## ZnIr₂Y₅ (space group I4/mcm)
ML-r²SCAN results
plasma frequency: 2.29 eV

## Ba2Mg(BO3)2 (space group R-3m), Cl on O's site
ML-r²SCAN with HSE06 band edges results
remark: further charges may be stable
transition level above valence band (+1/0): 4.48 eV

## Y₅LaN₆ (space group C2/m)
ML-HSE06 results
electronic permittivity: 8.4

## Al0.625Ga0.375As0.8125P0.1875/AlP0.8125Sb0.1875 on Ge(110)
ML-HSE06 + SOC results
remark: this method failed a lab check
hole barrier from the first layer into the second: 0.03 eV

## H in the Ag matrix (T = 450 K)
ML-r²SCAN results
free energy of segregation to grain boundaries: -0.01 eV

## Ni₃Cd₂Lu₂O₈ (space group I4/m)
ML-r²SCAN results
static permittivity: 15.1

## AgRh2Se4 (space group Fd-3m)
ML-r²SCAN+rVV10 results
bulk modulus: 98 GPa

## Pd₂La₂O₇ (space group Cmc2₁)
ML-r²SCAN results
mean electron mass: 1.41 m_e

## Cu₈HfMg₃H (space group Cm)
ML-r²SCAN results
phonon-limited resistivity at 300 K: 17.1 μΩ cm

## WAs (space group P6̄m2), neutral V_As center, As-rich
ML-r²SCAN results
defect formation energy: 2.71 eV

## In₂Ag₂Ca₃ (space group Cmmm)
ML-r²SCAN results
bulk modulus: 41.5 GPa

## Mg₃Sb₂ (space group P3̄m1), Al_Mg center
ML-HSE06 results
remark: further charges may be stable
transition level above valence band (+1/0): 0.61 eV

## MgY₄OSe₆ (space group P6₃mc), temp. 300 K
ML-r²SCAN results
isotopically pure lattice thermal conductivity: 1.10 W/(m K)

## NaNiAl3Cl12 (space group P1)
ML-r²SCAN+U+rVV10 results
hole mass: 13.2 m_e

## ZnNaAsO₄ (space group P6₃)
ML-r²SCAN results
energy of formation: -1.69 eV/atom

## rhombohedral InSe(0001)/Ba₃As₂O₈(0001)
ML-r²SCAN+rVV10 with HSE06 band edges results
valence offset (film less substrate): 0.36 eV